Compound & Symmetry & Case & Method & Remark & Result \\
\hline
a-Ga21Sb35Te38Se6 (at.%) & - & - & ML-r2SCAN+rVV10 & a learned potential made the glass & elastic modulus (E) 28.3 GPa \\
CuNb2NiO12Sr4 & P-1 & - & ML-HSE06 & - & high-frequency dielectric constant 6.72 \\
Ba2MoO6Y & C2/m & - & ML-HSE06 & - & estimated E_gap 1.24 eV \\
O6RhY3 & Ia-3 & (111) surface plane & ML-BEEF-vdW, on RPBE's structures & - & ΔE_ads of O* (DFT, BEEF-vdW) 1.11 eV \\
GeIn7O8Pt & F-43m & (331) surface plane & ML-r²SCAN & - & electron work function 4.37 eV \\
Ag(111)/1L PbI2 & - & - & ML-r2SCAN+rVV10 with HSE06 band edges & this method failed a lab check & n-type Schottky barrier height -0.25 eV \\
Al2O6SnZn & C2/m & - & ML-r²SCAN & without LO-TO splitting & top zone-centre optical mode 801 cm⁻¹ \\
RuAl(110)/1L SnSe & - & - & ML-r2SCAN+rVV10 & - & unrelaxed separation energy per unit area 2.73 J/m² \\
As6Se24Si2Tl3Y3 & P312 & - & ML-r2SCAN+rVV10 & - & E_f -0.60 eV atom⁻¹ \\
VCrGa & I4mm & - & ML-r²SCAN & - & E_f -0.15 eV atom⁻¹ \\
PdBi2/AlN(000-1) Schottky junction & - & - & ML-r2SCAN with HSE06 band edges & this method failed a lab check & n-type Schottky barrier height 3.45 eV \\
Rb3OI & Cc & - & ML-r2SCAN+rVV10 & - & effective mass of electrons 0.38 mₑ \\
film of rock-salt NbN(100) on monoclinic Nb2O5(001) & - & - & ML-r2SCAN+rVV10 & this method failed a lab check & work of interfacial separation 1.66 J/m² \\
InAl7W12O48 & P1 & - & ML-r²SCAN & - & shear modulus 34.6 GPa \\
BiC2Hf4P & P-6m2 & - & ML-r²SCAN & - & K0 158 GPa \\
SZn & P6_3mc & Au-for-Zn substitution, Δμ at the growth limit of lowest defect ΔHf & ML-r2SCAN with HSE06 band edges & further charges may be stable & ΔHf (EF = E_VBM + Eg/2) 0.77 eV \\
Mg2N3Nb & P-3m1 & (01-13) surface plane & ML-r²SCAN & - & ΔE_N* (r2SCAN) 1.61 eV \\
amorphous Co62Nb17Si21 alloy (at.%) & - & - & ML-r²SCAN & a learned potential made the glass; the modulus is about 15% above a fully relaxed glass's & elastic modulus (E) 180 GPa \\
a-Ge18Si3Sb15S64 (at.%) & - & - & ML-r²SCAN & a learned potential made the glass & static dielectric constant 9.3 \\
InP0.625Sb0.375/In0.6875Al0.3125As0.75Sb0.25 heterojunction grown on GaSb(001) & - & - & ML-HSE06 + SOC & this method failed a lab check & Ec(In0.6875Al0.3125As0.75Sb0.25) - Ec(InP0.625Sb0.375) 0.03 eV \\
CdCl6K4 & R-3c & Cd–K antisite pair, charge: 0 & ML-r2SCAN+rVV10 & - & energy required to interchange two atoms on nearby lattice sites 1.18 eV \\
SrCaMn2P2 & Pmm2 & - & ML-r2SCAN+rVV10 & - & E_f -0.95 eV atom⁻¹ \\
CaMgS8Tm5 & Cmc2_1 & - & ML-r²SCAN & 4f levels left out & estimated E_gap 0.00 eV \\
ordered In0.125Ga0.875 & I4/mmm & - & ML-r²SCAN & - & ωp 9.65 eV \\
La2O3 & Pnma & (100) surface & ML-r²SCAN & - & ionization energy 5.49 eV \\
GaAs0.5P0.5/Si0.5Ge0.5 heterojunction grown on Al0.625Ga0.375P(110) & - & - & ML-HSE06 + SOC & this method failed a lab check & Ev(GaAs0.5P0.5) - Ev(Si0.5Ge0.5) -0.41 eV \\
TiC(100)/1L PdSe2 & - & - & ML-r2SCAN+rVV10 & - & unrelaxed separation energy per unit area 0.98 J/m² \\
MgB2 on Ge(001) & - & - & ML-r²SCAN & - & interfacial energy 0.92 J/m² \\
Cr8Ru & I4/mmm & neutral Cr-site vacancy, chromium chemical potential at its upper limit & ML-r²SCAN & - & formation enthalpy 2.09 eV \\
Bi10O3 & R-3m & neutral Bi-site vacancy, bismuth chemical potential at its upper limit & ML-r2SCAN+rVV10 & - & formation enthalpy 0.42 eV \\
GaAs0.5625P0.4375/In0.1875Al0.8125P heterojunction grown on GaAs(110) & - & - & ML-HSE06 + SOC & this method failed a lab check & Ec(In0.1875Al0.8125P) - Ec(GaAs0.5625P0.4375) -0.18 eV \\
AcO6Y3 & Ia-3 & - & ML-HSE06 & without LO-TO splitting & top zone-centre optical mode 584 cm⁻¹ \\